* 1L-PtTe2/CoSi2(110) interface: ML-r2SCAN+rVV10 unrelaxed work of separation 1.2 J/m²
* amorphous Pb51In12Te37 (at.%): ML-DFT-r2SCAN (remark: a learned potential made the glass) static dielectric constant 33
* trigonal Ni26RuPt50Zn (P3), (10-10) facet: ML-DFT-PBEsol work function 5.3 eV
* tetragonal Bi2FeAu5 (P4/nmm): ML-r2SCAN+U+rVV10 energy of formation 0.1 eV/atom
* monoclinic SrCo4(TeO3)4Cl2 (C2/c): ML-DFT-HSE06 electronic permittivity 3.6
* amorphous Al36As36Sc28 oxynitride with 25% N: ML-DFT-r2SCAN (remark: a learned potential made the glass) formation energy -2.4 eV/atom
* orthorhombic Hf9FeAg4O21 (Pbca), V_Ag: ML-DFT-HSE06 (remark: further charges may be stable) transition level above valence band (0/-1) 0.6 eV
* trigonal Ba2Ni2Ag (P-3m1), (01-12) facet: ML-DFT-r2SCAN work function 2.5 eV